ML estimates for known or invented materials (not first-principles results)

compound	symmetry	functional	θD [K]
CaCuGa4	Cmcm, No. 63	ML-r2SCAN	326